Machine-learning estimates, not calculations

the IrO2 (110)/Na3OCl (100) interface was studied in surrogate r2SCAN+rVV10 (remark: this method failed a lab check: work of separation), where its interfacial work of separation equals 1.82 J m-2. Within surrogate r2SCAN+rVV10, the Mo3Si (100)/AlInN2 (010) [wurtzite (10-10)] interface (remark: this method failed a lab check: work of separation) is found to have an interfacial work of separation of 2.94 J m-2. Fd-3m HfW2(110) on P63/mmc Ho(10-10) was studied in surrogate r2SCAN+rVV10, where its interfacial work of separation equals 3.84 J m-2. the ZnTe (110)/Gd3NbO7 (100) interface was studied in surrogate r2SCAN+rVV10, where its interfacial work of separation equals 0.94 J m-2. Within surrogate r2SCAN+rVV10, Im-3m Cr(100) on C2/m AlWO4(20-1) (remark: this method failed a lab check: work of separation) is found to have an interfacial work of separation of 1.46 J m-2. Within surrogate r2SCAN+rVV10, the Ca2SnO4 (010)/Dy2O2Te (101) interface is found to have an interfacial work of separation of 1.43 J m-2. the Ta2Te3 (20-1)/TeO3 (01-12) interface was studied in surrogate r2SCAN+rVV10 (remark: this method failed a lab check: work of separation), where its interfacial work of separation equals 0.76 J m-2. Within surrogate r2SCAN+rVV10, the Ta2C (0001)/Pt2Si (101) interface is found to have an interfacial work of separation of 4.21 J m-2. Within surrogate r2SCAN+rVV10, the Na2HgO2 (110)/AlF3 (10-14) interface is found to have an interfacial work of separation of 0.77 J m-2. Within surrogate r2SCAN+rVV10, the RbAu (110)/Rb2O (111) interface is found to have an interfacial work of separation of 0.32 J m-2. Within surrogate r2SCAN+rVV10, the MgWO4 (010)/CaSb2O6 (11-20) interface is found to have an interfacial work of separation of 1.42 J m-2. Within surrogate r2SCAN+rVV10, the Hf3AlN (010)/Ag (111) interface is found to have an interfacial work of separation of 3.06 J m-2.